Approximate values from a learned model for materials that may not exist (not simulated directly):

amorphous SiO2/HfO2 with a mixed-oxide dipole layer (75% Sr, 25% W); ML-r²SCAN (remark: a learned potential made the glass; this method failed a lab check; the HfO2 is largely crystalline); threshold shift -0.915 V
amorphous SiO2/HfO2 with a mixed-oxide dipole layer (75% Sm, 25% La); ML-r²SCAN (remark: a learned potential made the glass; this method failed a lab check; the HfO2 is largely crystalline); threshold shift -0.537 V
amorphous SiO2/HfO2 with an oxide layer of 75% Be and 25% Ra; ML-r²SCAN (remark: a learned potential made the glass; this method failed a lab check; the HfO2 is largely crystalline); threshold shift -0.353 V
amorphous SiO2/HfO2 with a mixed-oxide dipole layer (75% Ti, 25% Tl); ML-r²SCAN (remark: a learned potential made the glass; this method failed a lab check; the HfO2 is largely crystalline); threshold shift -0.349 V
amorphous SiO2/HfO2 with an oxide layer of 50% Ho and 50% P; ML-r²SCAN (remark: a learned potential made the glass; this method failed a lab check; the HfO2 is largely crystalline); threshold shift -0.303 V
amorphous SiO2/HfO2 with a mixed-oxide dipole layer (75% Ge, 25% Tc); ML-r²SCAN (remark: a learned potential made the glass; this method failed a lab check; the HfO2 is largely crystalline); threshold shift -0.177 V
amorphous SiO2/HfO2 with a mixed-oxide dipole layer (75% Ti, 25% Zr); ML-r²SCAN (remark: a learned potential made the glass; this method failed a lab check; the HfO2 is largely crystalline); threshold shift -0.066 V
amorphous SiO2/HfO2 with a mixed-oxide dipole layer (75% La, 25% Cs); ML-r²SCAN (remark: a learned potential made the glass; this method failed a lab check; the HfO2 is largely crystalline); threshold shift -0.960 V
amorphous SiO2/HfO2 with a mixed-oxide dipole layer (75% Ba, 25% Ra); ML-r²SCAN (remark: a learned potential made the glass; this method failed a lab check; the HfO2 is largely crystalline); threshold shift -1.321 V
amorphous SiO2/HfO2 with a mixed-oxide dipole layer (50% P, 50% Tm); ML-r²SCAN (remark: a learned potential made the glass; this method failed a lab check; the HfO2 is largely crystalline); threshold shift -0.274 V
amorphous SiO2/HfO2 with an oxide layer of 75% Sn and 25% P; ML-r²SCAN (remark: a learned potential made the glass; this method failed a lab check; the HfO2 is largely crystalline); threshold shift -0.159 V
amorphous SiO2/HfO2 with a mixed-oxide dipole layer (75% Mg, 25% Pb); ML-r²SCAN (remark: a learned potential made the glass; this method failed a lab check; the HfO2 is largely crystalline); threshold shift -0.549 V
amorphous SiO2/HfO2 with a mixed-oxide dipole layer (50% W, 50% Zr, 10.9×10¹⁴ cations/cm²); ML-r²SCAN (remark: a learned potential made the glass; this method failed a lab check; the HfO2 is largely crystalline); threshold shift -0.150 V
amorphous SiO2/HfO2 with an oxide layer of 75% Pm and 25% Cs; ML-r²SCAN (remark: a learned potential made the glass; this method failed a lab check; the HfO2 is largely crystalline); threshold shift -0.868 V
amorphous SiO2/HfO2 with a mixed-oxide dipole layer (50% B, 50% Be); ML-r²SCAN (remark: a learned potential made the glass; this method failed a lab check; the HfO2 is largely crystalline); threshold shift 0.005 V
amorphous SiO2/HfO2 with a mixed-oxide dipole layer (50% Sn, 50% Ti); ML-r²SCAN (remark: a learned potential made the glass; this method failed a lab check; the HfO2 is largely crystalline); threshold shift -0.115 V
amorphous SiO2/HfO2 with a mixed-oxide dipole layer (75% Tb, 25% Na); ML-r²SCAN (remark: a learned potential made the glass; this method failed a lab check; the HfO2 is largely crystalline); threshold shift -0.822 V
amorphous SiO2/HfO2 with a mixed-oxide dipole layer (50% Ra, 50% Zr, 3.6×10¹⁴ cations/cm²); ML-r²SCAN (remark: a learned potential made the glass; this method failed a lab check; the HfO2 is largely crystalline); threshold shift -0.739 V
amorphous SiO2/HfO2 with a mixed-oxide dipole layer (75% W, 25% Ra); ML-r²SCAN (remark: a learned potential made the glass; this method failed a lab check; the HfO2 is largely crystalline); threshold shift -0.630 V
amorphous SiO2/HfO2 with a mixed-oxide dipole layer (50% Mg, 50% Zr, 3.6×10¹⁴ cations/cm²); ML-r²SCAN (remark: a learned potential made the glass; this method failed a lab check; the HfO2 is largely crystalline); threshold shift -0.186 V
amorphous SiO2/HfO2 with a mixed-oxide dipole layer (75% Dy, 25% W); ML-r²SCAN (remark: a learned potential made the glass; this method failed a lab check; the HfO2 is largely crystalline); threshold shift -0.265 V
amorphous SiO2/HfO2 with an oxide layer of 75% Pa and 25% Nb; ML-r²SCAN (remark: a learned potential made the glass; this method failed a lab check; the HfO2 is largely crystalline); threshold shift -0.199 V
amorphous SiO2/HfO2 with a mixed-oxide dipole layer (50% La, 50% Sn); ML-r²SCAN (remark: a learned potential made the glass; this method failed a lab check; the HfO2 is largely crystalline); threshold shift -0.366 V
amorphous SiO2/HfO2 with a mixed-oxide dipole layer (75% Nb, 25% Y); ML-r²SCAN (remark: a learned potential made the glass; this method failed a lab check; the HfO2 is largely crystalline); threshold shift -0.183 V